ScGa3N4 in Cm, Ga on Sc's site / ML-DD-RSH-CAM (remark: further charges may be stable) / (0/+) CTL above the VBM: 0.33 eV
USn10P2H2O22 in P-3m1, O vacancy / ML-DD-RSH-CAM (remark: further charges may be stable) / (0/+) CTL above the VBM: 1.95 eV
scheelite LaNbO₄, Cr incorporated on the Nb sublattice / ML-r2SCAN with HSE06 band edges (remark: further charges may be stable) / (0/+) CTL above the VBM: 2.51 eV
TaSbO₄ in Pbcn, No. 60, Te incorporated on the Sb sublattice / ML-DD-RSH-CAM (remark: further charges may be stable) / (0/+) CTL above the VBM: 3.37 eV
LuYO₃ in P6₃cm, No. 185, N incorporated on the O sublattice / ML-r2SCAN with HSE06 band edges (remark: further charges may be stable) / (0/+) CTL above the VBM: 1.54 eV
AcBr₃ in P6₃/m, No. 176, Ac self-interstitial / ML-DD-RSH-CAM (remark: further charges may be stable) / (0/+) CTL above the VBM: 5.95 eV
Sr₄Sc₂Si₂O₁₁ in C2, No. 5, Hf incorporated on the Sc sublattice / ML-DD-RSH-CAM (remark: further charges may be stable) / (0/+) CTL above the VBM: 6.55 eV
ordered Al₀.₅Ga₀.₅As in I4̄2d, No. 122, Ga self-interstitial / ML-r2SCAN+rVV10 with HSE06 band edges (remark: further charges may be stable) / (0/+) CTL above the VBM: 1.96 eV
BO in R3̄m, No. 166, H at an interstitial site / ML-r2SCAN+rVV10 with HSE06 band edges (remark: further charges may be stable) / (0/+) CTL above the VBM: 2.65 eV
Mg₅CdO₆ in C2/m, No. 12, Sb incorporated on the Mg sublattice / ML-DD-RSH-CAM (remark: further charges may be stable) / (0/+) CTL above the VBM: 5.91 eV
MgAl₂Se₄ in Cmcm, No. 63, Se monovacancy / ML-HSE06 (remark: further charges may be stable) / (0/+) CTL above the VBM: 1.19 eV
Ra₃Sc₂O₆ in I4/mmm, No. 139, I incorporated on the O sublattice / ML-r2SCAN with HSE06 band edges (remark: further charges may be stable) / (0/+) CTL above the VBM: 3.08 eV
ordered Cd₀.₅Zn₀.₅O in Pna2₁, No. 33, Cu incorporated on the Zn sublattice / ML-DD-RSH-CAM (remark: further charges may be stable) / (0/+) CTL above the VBM: 1.35 eV
ordered La₂Se₀.₅S₂.₅ in C2/m, No. 12, F incorporated on the Se sublattice / ML-DD-RSH-CAM (remark: further charges may be stable) / (0/+) CTL above the VBM: 1.87 eV
Ag₂As₃ in C2/m, No. 12, Sr incorporated on the Ag sublattice / ML-HSE06 (remark: further charges may be stable) / (0/+) CTL above the VBM: 0.68 eV
CsSbH2Cl8 in P-1, Ru on Sb's site / ML-r2SCAN+rVV10 with HSE06 band edges (remark: further charges may be stable) / (0/+) CTL above the VBM: 0.86 eV
CsHoCdTe₃ in Cmcm, No. 63, Zr incorporated on the Ho sublattice / ML-r2SCAN+rVV10 with HSE06 band edges (remark: further charges may be stable; 4f levels left out) / (0/+) CTL above the VBM: 1.14 eV
Lu₂WO₆ in P2₁2₁2₁, No. 19, Zr incorporated on the Lu sublattice / ML-HSE06 (remark: further charges may be stable) / (0/+) CTL above the VBM: 3.98 eV
Ca12Al3Bi3Sb3Te8 in Pmm2, Te on Al's site / ML-HSE06 (remark: further charges may be stable) / (0/+) CTL above the VBM: 0.24 eV
Ba3Si2As4 in C2/c, N on As's site / ML-r2SCAN+rVV10 with HSE06 band edges (remark: further charges may be stable) / (0/+) CTL above the VBM: 0.15 eV
SbPO₄ in P2₁/m, No. 11, Se incorporated on the Sb sublattice / ML-DD-RSH-CAM (remark: further charges may be stable) / (0/+) CTL above the VBM: 3.33 eV
gamma-Mg₂SiO₄, Ga incorporated on the Mg sublattice / ML-DD-RSH-CAM (remark: further charges may be stable) / (0/+) CTL above the VBM: 8.05 eV
Rb₂CdI₄ in I4/mmm, No. 139, Zr incorporated on the Cd sublattice / ML-r2SCAN+rVV10 with HSE06 band edges (remark: further charges may be stable) / (0/+) CTL above the VBM: 2.00 eV
ScVO4 in I41/a, interstitial H / ML-r2SCAN with HSE06 band edges (remark: further charges may be stable) / (0/+) CTL above the VBM: 2.66 eV